Predictions of a model fitted to DFT for real and hypothetical materials (not first-principles results)

Calculations on YCuClSe in P21/c with ML-DFT-HSE06 yield a predicted Eg of 1.21 eV.
Calculations on amorphous Ge47Si11Se19Te23 with ML-DFT-HSE06 (remark: a learned potential made the glass) yield a predicted band gap excluding tail states of 1.49 eV.
Calculations on the vanadium self-interstitial in Ba6VO8 in Fm-3m with ML-DFT-HSE06 (remark: further charges may be stable) yield a charge-state transition level (+/0) referenced to the VBM of 1.91 eV.
Calculations on a Ta5B6 (010)/hexagonal MoTe2 (0001) stack with ML-r2SCAN+rVV10 (remark: this method failed a lab check) yield a W_sep of 1.09 J/m^2.
Calculations on rubidium gadolinium bis(molybdate) in Pbcn with ML-DFT-r2SCAN yield a bulk elastic modulus of 34.4 GPa.
Calculations on Zr4Au2C3 in P4/mmm with ML-DFT-PBEsol yield a formation energy of -0.75 eV per atom.
Calculations on the TaS2–ML SnSe2 interface with ML-r2SCAN+rVV10 with HSE06 band edges (remark: this method failed a lab check) yield an electron Schottky barrier of 0.92 eV.
With ML-DFT-r2SCAN, we obtain for a crystalline NbTaN2 gate electrode on a-HfO2, with 4.5 O/nm² at the interface (remark: a learned potential made the glass; this method failed a lab check) a gate electrode EWF of 4.69 eV.